Al₄C₃NSm (C2/m), N-site vacancy (V_N) | ML-r²SCAN with HSE06 band edges (remark: further charges may be stable; 4f levels left out) | trap level E_t − E_v (0/+1) 0.97 eV
Ag₂Ga₆S₉Te (P1) | ML-r²SCAN+rVV10 | enthalpy of formation -0.67 eV per atom
CaGeO₄Zn (Pnma) | ML-r²SCAN | enthalpy of formation -2.26 eV per atom
non-crystalline Zn₀.₆₁Si₀.₂₈W₀.₁₁Ox | ML-r²SCAN+rVV10 (remark: a learned potential made the glass) | modulus of elasticity in tension 73 GPa
YOF (yttrium oxyfluoride) (R3̄m), F vacancy hopping, ion charge: -1, path: the easiest | ML-r²SCAN on a learned potential's paths | E_m 0.62 eV
AlCl₈GaSr (P2₁2₁2₁) | ML-r²SCAN+rVV10 (remark: without LO-TO splitting) | highest Γ-point phonon frequency 496 cm⁻¹
SnF4 (I4/mmm), Al on Sn's site | ML-DD-RSH-CAM (remark: further charges may be stable) | trap level E_t − E_v (-1/0) 4.40 eV
Be₂SeTe (I4̄2d) | ML-r²SCAN | K_0 68 GPa